# Output of a DFT surrogate for known or invented materials (not simulated directly)

Q: What does ML-r²SCAN+rVV10 with HSE06 band edges give for the LaRh(010)/Ba₂ZrO₄(001) interface, lattice match 2 (remark: this method failed a lab check)?
A: The electron barrier height is 0.54 eV.

Q: What does ML-DFT (r2SCAN) give for the (011) surface of CaLu2Nb2Zn3O12 [P1]?
A: The surface energy σ is 1.24 J/m^2.

Task: estimate the ML-r²SCAN+rVV10 result for non-crystalline Zr-Sb-Si-Se (27 at.% Sb, 18 at.% Si and 14 at.% Se, balance Zr) (remark: a learned potential made the glass).
Answer: elastic modulus (E) 77 GPa

Q: What does ML-DFT (r2SCAN) give for monoclinic Cd₂Fe₃Co₃Te₄S₄ [Cm, #8]?
A: The bare plasma frequency ωpl is 0.58 eV.